# Machine-learning estimates (not calculations)

The Nb–V antisite pair in VNb<sub>4</sub>ErCa<sub>4</sub>N<sub>10</sub> [P2/m] (charge: 0) was studied in ML-DFT-r2SCAN, where its energy to exchange two nearby atoms equals -0.33 eV.

Within ML-DFT-r2SCAN, the Mg–Al antisite pair in Pt<sub>2</sub>Ir<sub>2</sub>Ni<sub>5</sub>AlMg [P4/mmm] (charge: 0) is found to have an energy to exchange two nearby atoms of -0.03 eV.

The Sc–Te antisite pair in Sc<sub>2</sub>Te<sub>3</sub>O<sub>12</sub> [Pbcn] (charge: 0) was studied in ML-DFT-r2SCAN, where its energy to exchange two nearby atoms equals 3.04 eV.

Within ML-DFT-r2SCAN, Cu and As on each other's sites in SrCu2As2 [P4/nmm] (charge: 0) is found to have an energy to exchange two nearby atoms of 1.52 eV.

The As–Sb antisite pair in Fe<sub>4</sub>SbAs<sub>3</sub> [P-43m] (charge: 0) was studied in ML-r²SCAN+rVV10, where its energy to exchange two nearby atoms equals -0.04 eV.

Within ML-r²SCAN+rVV10, Be and Cd on each other's sites in CdBeS2 [Pm] (charge: 0) is found to have an energy to exchange two nearby atoms of -0.05 eV.

The Mg–Sc antisite pair in Pd<sub>2</sub>ScMg [P4/mmm] (charge: 0) was studied in ML-DFT-r2SCAN, where its energy to exchange two nearby atoms equals 0.19 eV.

Within ML-DFT-r2SCAN, the W–Sc antisite pair in WSc<sub>2</sub>O<sub>6</sub> [P2/c] (charge: 0) is found to have an energy to exchange two nearby atoms of 1.74 eV.